# Predictions of a model fitted to DFT for real and hypothetical materials (not calculations)

When Ni(Sn) in orthorhombic ordered Sn₀.₂₅Ge₀.₇₅O₂ (Immm, no. 71) is calculated with ML-HSE06 (remark: further charges may be stable), the transition level above valence band (0/-1) is 1.15 eV.
We ran ML-r2SCAN+rVV10 with HSE06 band edges on V(Te) in orthorhombic BiTe₃Y (Pnma, no. 62) (remark: further charges may be stable) and found that its transition level above valence band (0/-1) is 1.00 eV.
When vanadium incorporated on the Ga sublattice in rhombohedral ordered Ga₀.₅Al₀.₅F₃ (R3̄, no. 148) is calculated with ML-DD-RSH-CAM (remark: further charges may be stable), the transition level above valence band (0/-1) is 9.30 eV.
We ran ML-HSE06 on Mg(Tb) in orthorhombic AgSe₂Tb (P2₁2₁2₁, no. 19) (remark: further charges may be stable; 4f levels left out) and found that its transition level above valence band (0/-1) is 0.02 eV.